Output of a DFT surrogate for possibly hypothetical materials (not calculations):

* rhombohedral HfMoN2(10-11) surface (R-3m, #166): ML-DFT-r2SCAN γ_surf 1.5 J/m²
* Nb6C3N2 (C2/m), (11-2) surface: ML-DFT-PBEsol γ_surf 1.9 J/m²